{"formula": "Cu4Co2V2TiTa9", "sg": "P-62m", "xc": "ML-r2SCAN", "estimated band gap [eV]": 0.00}
{"formula": "In2TeS4", "sg": "I4/m", "case": "Te migration by the vacancy mechanism, charge: 1, path: the easiest", "xc": "ML-r²SCAN on a learned potential's paths", "migration barrier [eV]": 1.32}
{"formula": "Cd0.8125Mg0.1875S0.375Se0.625/Cd0.1875Mg0.8125Se on In0.625Al0.375As(001)", "xc": "ML-HSE06 + spin-orbit coupling", "remark": "this method failed a lab check", "hole barrier from the first layer into the second [eV]": 0.33}
{"formula": "Li6Sc7Na4", "sg": "Im-3m", "xc": "ML-r2SCAN", "estimated band gap [eV]": 0.00}
{"formula": "hexagonal PbI2 (0001) [4H polytype]/orthorhombic Ba2ZnAs2 (010)", "xc": "ML-r²SCAN+rVV10 with HSE06 band edges", "valence offset (film less substrate) [eV]": -2.48}
{"formula": "Zr2Ag on GaAs(110)", "xc": "ML-r2SCAN", "interface energy [J/m²]": -0.87}
{"formula": "a-Al-Sn-In-O (cation ratio Al:Sn:In = 44:41:15)", "xc": "ML-r²SCAN+rVV10", "remark": "a learned potential made the glass", "formation energy [eV/atom]": -2.33}
{"formula": "amorphous aluminum-silver-tellurium (23 at.% Al, 9 at.% Ag and 68 at.% Te)", "xc": "ML-r2SCAN", "remark": "a learned potential made the glass", "static dielectric constant": 22.7}
{"formula": "BiS2", "sg": "C2/m", "xc": "ML-rev-vdW-DF2", "energy of formation [eV/atom]": -0.34}
{"formula": "Ni3Zr", "sg": "Pmmn", "case": "(001)-oriented surface", "xc": "ML-RPBE", "adsorption energy of OH by RPBE [eV]": -0.72}
{"formula": "trigonal Ge2Sb2Te5 (0001) contacted by orthorhombic ZrSi2 (021)", "xc": "ML-r²SCAN+rVV10 with HSE06 band edges", "remark": "this method failed a lab check", "electron barrier [eV]": 0.11}
{"formula": "Ti2N3", "sg": "Fddd", "case": "(100)-oriented surface", "xc": "ML-r2SCAN", "surface energy [J/m2]": 1.05}
{"formula": "TaGdBa2O6", "sg": "Fm-3m", "case": "V_O", "xc": "ML-DD-RSH-CAM", "remark": "further charges may be stable", "transition level above valence band (+1/0) [eV]": 5.07}
{"formula": "PdNb6Ta", "sg": "Pm-3", "xc": "ML-r2SCAN", "bulk modulus [GPa]": 191}
{"formula": "Ba3Hf4Ta4O21", "sg": "P3c1", "case": "(11-20) surface, from the bulk band edges", "xc": "ML-r2SCAN", "ionization energy [eV]": 6.82}
{"formula": "tetragonal BaTiO3 (110) contacted by hexagonal Zr2InN (0001)", "xc": "ML-r²SCAN+rVV10 with HSE06 band edges", "remark": "this method failed a lab check", "electron barrier [eV]": -0.01}